{"compound": "SrMg2Ir2", "space_group": "Fddd", "system": "(001) surface", "method": "ML-DFT-r2SCAN", "work function [eV]": 3.23}